{"formula": "Hf0.6Ta0.4O1.6N0.4 on a Si substrate", "xc": "ML-r2SCAN with hybrid band edges", "remark": "a learned potential made the glass; this method failed a lab check", "electron tunneling barrier [eV]": 0.65}
{"formula": "amorphous Ba67Si33 oxide", "xc": "ML-r²SCAN", "remark": "a learned potential made the glass", "total dielectric constant (electronic + ionic)": 13.5}
{"formula": "tetragonal Fr2TiSe2(001) surface", "sg": "I4/mmm", "xc": "ML-r2SCAN+rVV10", "workfunction [eV]": 1.74}
{"formula": "Al0.875Ga0.125P/Al0.375Ga0.625P on Al0.5Ga0.5P(001)", "xc": "ML-HSE06 + SOC", "remark": "this method failed a lab check", "conduction band offset (second layer relative to the first layer) [eV]": 0.30}
{"formula": "cubic Na3Co(ZnO3)2Cl", "sg": "Fd-3", "xc": "ML-r2SCAN+U and HSE06", "static dielectric constant ε_0": 9.6}
{"formula": "monolayer PtTe2 on Re(10-10)", "xc": "ML-r2SCAN+rVV10", "work per unit area to rigidly separate the interface [J/m²]": 2.49}
{"formula": "rhombohedral lanthanum yttrium oxide", "sg": "R-3", "xc": "ML-r2SCAN, quasi-harmonic to first order", "average linear CTE at 300 K (r2SCAN) [ppm/K]": 6.4}
{"formula": "monoclinic LaGd3Sc4O12", "sg": "P2_1", "case": "at a temperature of 300 K", "xc": "ML-r²SCAN", "isotopically pure κ_ph [W/m·K]": 2.85}
{"formula": "SnSb6Te10", "sg": "R-3m", "case": "Sn vacancy, in the growth that favours it most", "xc": "ML-r2SCAN+rVV10 with HSE06 band edges", "remark": "further charges may be stable", "defect formation enthalpy with the Fermi energy at midgap [eV]": -0.41}
{"formula": "tetragonal Cs3BaSrI7(100) surface", "sg": "I4_1/amd", "case": "from the bulk band edges", "xc": "ML-HSE", "ionization energy [eV]": 6.22}
{"formula": "tetragonal cadmium germanium phosphide(110) surface", "sg": "I-42d", "xc": "an ML model of the study of adsorption in HSE06+D4 (starting from r2SCAN's structures)", "HSE06-D4 E_ad of O [eV]": 0.43}
{"formula": "Ti3Zn electrode on ZrO2", "xc": "ML-r²SCAN", "remark": "a learned potential made the glass; this method failed a lab check", "EWF [eV]": 3.77}
{"formula": "Pm-3m HfIr3(110)/R-3 Zn2SiO4(21-31) contact", "xc": "ML-r2SCAN+rVV10 with HSE06 band edges", "remark": "this method failed a lab check", "electron barrier height [eV]": 1.34}
{"formula": "amorphous SiO2/HfO2 with an oxide layer of Sn, at 3.6×10¹⁴ cations/cm²", "xc": "ML-r²SCAN", "remark": "a learned potential made the glass; this method failed a lab check; the HfO2 is largely crystalline", "threshold-voltage change (ΔV_TH) [V]": -0.016}
{"formula": "orthorhombic Ca2GaBiSb", "sg": "Pmmn", "xc": "ML-r2SCAN+rVV10", "bulk modulus B [GPa]": 40.3}
{"formula": "orthorhombic Y2Ru3Ge5(112) surface", "sg": "Ibam", "xc": "ML-r2SCAN+rVV10", "workfunction [eV]": 4.18}